# Properties predicted by machine learning for possibly hypothetical materials (not simulated directly)

[ML-r²SCAN] Mn3Al2Ge [P63/mmc], neutral vacant germanium site, Ge-rich: E_f = 1.62 eV
[ML-r²SCAN] HfZr7N8 [Fm-3m], neutral Hf vacancy, Hf-rich: E_f = 2.70 eV
[ML-r²SCAN] Sr2CrTeO8 [I-4], neutral vacant oxygen site, O-rich: E_f = 1.82 eV
[ML-r²SCAN] Mn11GaCo2C2 [R3m], neutral vacant manganese site, Mn-rich: E_f = 0.89 eV
[ML-r²SCAN] Ni5PtMg2 [I4/mmm], neutral vacant nickel site, Ni-rich: E_f = 1.00 eV
[ML-r2SCAN+U] Ba2NiWO6 (barium nickel tungstate) [I4/m], neutral vacant oxygen site, O-rich: E_f = 5.77 eV
[ML-r2SCAN+U] Ni2IrO5 [C2/c], neutral vacant iridium site, Ir-rich: E_f = 5.37 eV
[ML-r²SCAN] Ca16NiS15 [Im-3m], neutral vacant sulfur site, S-rich: E_f = 5.25 eV